Estimated by a model fitted to DFT

At the ML-HSE06 level, interstitial Pd (Pd_i) diffusion in yttrium oxyfluoride (YOF) [R-3m] (rhombohedral, q = 0) shows a migration barrier of 1.29 eV.